Surrogate-model predictions

ML-predicted r2SCAN+rVV10 predicts that C2/m CuAl(001) on top of Pa$\bar{3}$ platinum diphosphide (100) (remark: this method failed a lab check: work of separation) has an ideal work of separation of 2.46 J m⁻². ML-predicted r2SCAN+rVV10 predicts that Fm-3m Rh(100) on P63/mmc ScTe(10-11) has an ideal work of separation of 3.84 J m⁻². ML-predicted r2SCAN+rVV10 predicts that Fm$\bar{3}$m thorium(100) on top of R$\bar{3}$ barium hexafluorostannate (10$\bar{1}$0) (remark: this method failed a lab check: work of separation) has an ideal work of separation of 2.4 J m⁻². ML-predicted r2SCAN+rVV10 gives Pm-3m FeNi3(111) on R-3c CaCO3(0001) (remark: this method failed a lab check: work of separation) an ideal work of separation of 0.88 J m⁻². ML-predicted r2SCAN+rVV10 gives F-43m ZnTe(110) on Pnma LaGaO3(100) an ideal work of separation of 0.69 J m⁻². ML-predicted r2SCAN+rVV10 predicts that Pm$\bar{3}$m ScRh$_{3}$(100) on top of Pm$\bar{3}$m LaPd$_{3}$(100) has an ideal work of separation of 3.88 J m⁻². ML-predicted r2SCAN+rVV10 gives R-3c LaCuO3(10-14) on I4/mmm MoSi2(001) an ideal work of separation of 3.39 J m⁻². ML-predicted r2SCAN+rVV10 gives P-6m2 ZrTe(10-10) on P42/nmc ZrO2(100) (remark: this method failed a lab check: work of separation) an ideal work of separation of 0.41 J m⁻². ML-predicted r2SCAN+rVV10 gives Fm$\bar{3}$m lead telluride (100) on top of Fm$\bar{3}$m sodium chloride (100) an ideal work of separation of 0.25 J m⁻². ML-predicted r2SCAN+rVV10 gives Cmcm Hf$_{3}$AlN(001) on top of P$\bar{6}$m2 LiPd(10$\bar{1}$0) an ideal work of separation of 3.67 J m⁻². ML-predicted r2SCAN+rVV10 gives P4$_{1}$32 Ta$_{3}$Al$_{2}$C(100) on top of I$\bar{4}$2m Zr$_{3}$GeO$_{8}$(001) (remark: this method failed a lab check: work of separation) an ideal work of separation of 2.49 J m⁻². ML-predicted r2SCAN+rVV10 gives Im$\bar{3}$m potassium(100) on top of P6$_{3}$/mmc rhodium monotelluride (10$\bar{1}$0) an ideal work of separation of 1.09 J m⁻². ML-predicted r2SCAN+rVV10 predicts that Fm$\bar{3}$m indium monotelluride (100) on top of R$\bar{3}$m KPrO$_{2}$(0001) (remark: this method failed a lab check: work of separation) has an ideal work of separation of 0.41 J m⁻². ML-predicted r2SCAN+rVV10 gives aluminum(001) in contact with lead fluoride (110) (remark: this method failed a lab check: a work of adhesion's change between two substrates) an ideal work of separation of 0.84 J m⁻². ML-predicted r2SCAN+rVV10 gives I4/mcm diiron boride (101) on top of R$\bar{3}$m magnesium cyanamide (01$\bar{1}$2) (remark: this method failed a lab check: work of separation) an ideal work of separation of 0.91 J m⁻². ML-predicted r2SCAN+rVV10 gives vanadium(110) in contact with osmium diboride (210) (remark: this method has passed no lab check, and failed one on pairs that react) an ideal work of separation of 5.22 J m⁻².